Output of a DFT surrogate for real and hypothetical materials

With ML-r2SCAN+rVV10, we obtain for Ni(NH₃)₂C₂O₄ [C2/m, #12] an electron effective mass of 5.0 m_e.
Calculations on K0.5Na0.5Ta0.75Nb0.25O3/K0.5Ag0.5NbO3 on KTaO3(001) with an ML model of a dielectric-dependent hybrid + spin-orbit coupling (remark: this method failed a lab check) yield an electron barrier from the first layer into the second of -0.47 eV.
Calculations on Te vacancy migration in NpTe₂ [C2/m, #12] (path: the easiest) with ML-r2SCAN+rVV10 on a learned potential's paths yield a migration barrier of 0.71 eV.
Calculations on a neutral Rh vacancy in Ni₇Rh₅ [P2, #3] (rhodium-rich environment) with ML-DFT (r2SCAN) yield a formation energy of 1.42 eV.
Calculations on NaTa₂C₃ [P6₃/mcm, #193] with ML-DFT (r2SCAN) yield a formation energy of -0.16 eV/atom.
Calculations on the (213̄1) GdYCu₂O₄ surface [P3̄m1, #164] with ML-r2SCAN+U yield an ionization potential of 4.54 eV.
With ML-r2SCAN+rVV10, we obtain for KSr₂Ir [R3̄m, #166] a shear modulus of 6.1 GPa.
Calculations on K₂LaY₂AgTe₆ [P1̄, #2] with ML-GW (G₀W₀@r2SCAN) yield a predicted band gap of 2.23 eV.
Calculations on an As-on-S substitution in CdZn₄Se₄S [Imm2, #44] with an ML model of the study of a defect (r2SCAN, against HSE06's band edges, with one trapped carrier's self-interaction removed) (remark: further charges may be stable) yield a defect's formation energy in mid-gap, under the growth that favours it of 0.67 eV.
Calculations on amorphous Te79Bi21 oxide with ML-r2SCAN+rVV10 (remark: a learned potential made the glass) yield a density of 6.22 g/cm³.
Calculations on the interface between Ag (001) and BeAl₂O₄ (100) with ML-r2SCAN+rVV10 with HSE06 band edges yield an electron barrier of 5.27 eV.
Calculations on InOs on amorphous ZrO2 with 7 O/nm² between them with ML-DFT (r2SCAN) (remark: a learned potential made the glass; this method failed a lab check) yield an effective work function of 4.65 eV.